Machine-learning estimates, not calculations

Compound, Theory, Remark, Work of separation W_sep [J m⁻²]
Al(001) in contact with rutile-type SnO2(110), surrogate r²SCAN+rVV10, this method failed a lab check: a work of adhesion's change between two substrates, 2.02
InP(110)/hexagonal CdS(11-20) stack, surrogate r²SCAN+rVV10, -, 0.58
SrHg(100)/MoP(10-10) stack, surrogate r²SCAN+rVV10, -, 2.35
Pm-3m NbRh3(111) on Pnma SrCaGe(001), surrogate r²SCAN+rVV10, this method failed a lab check: work of separation, 2.37